Estimates, from a fitted model

# ML-estimated characteristic Debye temperature [K]; ML-estimated bulk modulus K [GPa]; ML-estimated T_m [K]; ML-estimated enthalpy of formation [eV per atom]; ML-estimated shear modulus [gigapascals]
Ni3RuC is 400 230 1477 0.06 84
Ge2O3Rb2 is 260 27.8 1002 -1.6 20.0
Ta2V3.5Si0.5 is 360 201 2190 -0.22 83
dichromium carbide is 660 242 1942 -0.16 136
PbHgVO(PO4)2 is 340 73 1216 -2.1 38.1
HfV2Mg4 is 340 74 1215 0.04 40.5
LaAsMoO is 300 96 1892 -1.9 44.0
CaZn4N12 is 350 46.5 847 0.08 20.9
Pd16Rb14V is 130 25.2 801 -0.10 9.1
Fe2Se3 is 210 34.4 1050 -0.35 18.4
Sn1.5Sb0.5PdPt is 220 128 1222 -0.57 40.7
BaOs4Se12 is 200 58 1304 -0.50 27.9
MgAs is 320 54 1315 -0.59 31.1
Gd2FeSe4 is 220 62 1668 -1.6 26.7
YbGeAu2 is 150 102 1209 -0.60 23.6
Ho1.584Fe1.056SiS2 is 340 100 1603 -1.4 53
Ti3Ga0.57H0.43 is 440 118 1584 -0.29 64
CaIn4Rh is 240 68 1137 -0.48 36.2
LiMg2S3 is 430 57 1461 -1.6 32.3
ordered HgTe0.5Se0.5 is 140 48.2 974 -0.19 14.8
Ti2Fe is 430 144 1614 -0.16 46.6
TaBiSe2 is 150 61 1387 -0.69 21.2
YRh2Ti is 280 146 1706 -0.78 44.9
Re2Ru is 450 345 2852 -0.10 189
Pr4Fe2InSn4 is 220 68 1415 -0.64 34.3
H3MoNO3 is 310 21.8 601 -1.2 12.7
ZrAs1.288Tl0.112Se0.5 is 300 97 1741 -1.1 52
Hf3Si6GeS20 is 250 23.9 1313 -1.0 15.7
Ca3NiBe2RhAu10 is 190 109 1256 -0.42 33.4
Co3W20As6 is 300 272 2027 -0.02 102
EuMg is 190 21.3 978 -0.15 14.7
TmMnC2 (P63/mmc) is 490 168 2146 -0.44 104